Values estimated by a neural network for known or invented materials.

[ML-r2SCAN+rVV10 with HSE06 band edges] cubic barium stannate (110) with a tetragonal InGaAs2(001) [zincblende (100)] overlayer: ΔEv (InGaAs2 relative to BaSnO3) = 3.0 eV
[ML-r2SCAN+U] Pd3B7O13Br in R3, temperature: 300 K: phonon thermal conductivity of the isotopically pure crystal = 7 W/mK